Surrogate-model predictions

According to estimated HSE06, the Nb_Hf-S_O complex in ferroelectric orthorhombic HfO2 (remark: shallow levels aren't counted) has an energy of the +7/+5 transition below the conduction band bottom of 5.36 eV. At the estimated HSE06 level, a nearest-neighbor pair of a fluorine atom at an interstitial site and a cobalt interstitial in 4H-SiC (remark: shallow levels aren't counted) shows a transition level below conduction band (0/-1) of 0.21 eV.